Estimated by a model fitted to DFT

Calculations on I-42d AgInS2(110) on Fd-3m MgAl2O4(110) with ML-estimated r2SCAN+rVV10 yield a work of separation of 1.01 J/m².

With ML-estimated r2SCAN+rVV10, we obtain for an Al(111)/LaMg(110) junction a work of separation of 2.06 J/m².

Calculations on a Pd2Si(0001)/tetragonal ZrO2(101) junction with ML-estimated r2SCAN+rVV10 (remark: this method failed a lab check: work of separation) yield a work of separation of 1.23 J/m².

With ML-estimated r2SCAN+rVV10, we obtain for a TaC(100)/MnPt(001) junction a work of separation of 2.9 J/m².

With ML-estimated r2SCAN+rVV10, we obtain for K(110) on ZnTiO3(0001) (ilmenite structure) (remark: this method failed a lab check: a work of adhesion's change between two substrates) a work of separation of 1.04 J/m².

With ML-estimated r2SCAN+rVV10, we obtain for a Ti4O5(100)/Mo3B2(110) junction a work of separation of 4.04 J/m².

Calculations on a Ru(10-10)/ZnCN2(110) junction with ML-estimated r2SCAN+rVV10 (remark: this method failed a lab check: work of separation) yield a work of separation of 1.35 J/m².

Calculations on a MnPt(101)/ScSi(010) junction with ML-estimated r2SCAN+rVV10 yield a work of separation of 2.78 J/m².

With ML-estimated r2SCAN+rVV10, we obtain for an AlB2-type YSi2(10-11)/Pd7Se4(110) junction a work of separation of 2.53 J/m².

Calculations on an Ag2GeO3(001)/AgYTe2(001) junction with ML-estimated r2SCAN+rVV10 yield a work of separation of 1.62 J/m².

Calculations on an AgGaS2(101)/cubic CsPbBr3(100) junction with ML-estimated r2SCAN+rVV10 yield a work of separation of 0.45 J/m².

Calculations on a Pd2Ge(11-21)/CuInTe2(110) junction with ML-estimated r2SCAN+rVV10 (remark: this method failed a lab check: work of separation) yield a work of separation of 1.21 J/m².